# ML estimates for real and hypothetical materials

Within ML-r2SCAN+U, ZnNb$_{2}$TaO$_{6}$ in #1 is found to have an electron band mass of 3.2 m_0.
C$_{16}$H$_{14}$Br$_{2}$S$_{2}$ in #1 was studied in ML-r2SCAN+rVV10, where its electron band mass equals 4.1 m_0.
Within ML-HSE06 with spin-orbit coupling where it matters, over all directions, SnSb$_{2}$O$_{6}$ in #162 is found to have an electron band mass of 0.39 m_0.
Within ML-r2SCAN+rVV10, Na$_{2}$Tl$_{4}$SnBr$_{14}$ in #123 is found to have an electron band mass of 0.66 m_0.
ScGa$_{3}$S$_{6}$ in #146 was studied in ML-r2SCAN+rVV10, where its electron band mass equals 0.51 m_0.
Within ML-r2SCAN+U+rVV10, RbKCo2Cl8 in P-1 is found to have an electron band mass of 42 m_0.
Bi$_{2}$AlRhO$_{6}$ in #14 was studied in ML-r²SCAN, where its electron band mass equals 0.70 m_0.
Within ML-r²SCAN, K$_{2}$SiO$_{3}$ in #63 is found to have an electron band mass of 0.49 m_0.
Sr4SbAsI2 in P2/m was studied in ML-r2SCAN+rVV10, where its electron band mass equals 0.41 m_0.
CsMnInBr$_{4}$ in #11 was studied in ML-r2SCAN+U, where its electron band mass equals 1.02 m_0.
SeGeBr4 in C2 was studied in ML-r2SCAN+rVV10, where its electron band mass equals 1.08 m_0.
K$_{3}$Tl$_{4}$Sb$_{2}$Cl$_{13}$ in #14 was studied in ML-r2SCAN+rVV10, where its electron band mass equals 1.28 m_0.
Within ML-r²SCAN, Sr$_{3}$Si$_{2}$O$_{7}$ in #44 is found to have an electron band mass of 0.50 m_0.
Within ML-r2SCAN+rVV10, Ni$_{14}$H$_{15}$BrO$_{6}$ in #2 is found to have an electron band mass of 4.5 m_0.
Within ML-r2SCAN+U, Mn$_{2}$V$_{3}$O$_{8}$ in #173 is found to have an electron band mass of 10.1 m_0.
LiLaPdSi in F-43m was studied in ML-r²SCAN, where its electron band mass equals 0.51 m_0.
MgCr$_{4}$O$_{10}$·4H$_{2}$O in #2 was studied in ML-r2SCAN+U, where its electron band mass equals 8.2 m_0.
Within ML-r2SCAN+U, Co$_{2}$Pa$_{2}$O$_{7}$ in #1 is found to have an electron band mass of 13.0 m_0.
CsRb2LaCl6 in R3 was studied in ML-r2SCAN+rVV10, where its electron band mass equals 35 m_0.
Within ML-r2SCAN+rVV10, Rb$_{6}$Ga$_{2}$SbAs$_{3}$ in #60 is found to have an electron band mass of 0.32 m_0.
Within ML-r²SCAN, Zr$_{2}$Tl$_{2}$CuPdF$_{14}$ in #52 is found to have an electron band mass of 21.2 m_0.
Within ML-r2SCAN+U, KMnHP3O10 in P-1 is found to have an electron band mass of 2.9 m_0.
NaIn(SeO$_{3}$)$_{2}$ in #62 was studied in ML-r²SCAN, where its electron band mass equals 0.89 m_0.
NaPuCl$_{6}$ in #225 was studied in ML-r2SCAN+rVV10, where its electron band mass equals 12.2 m_0.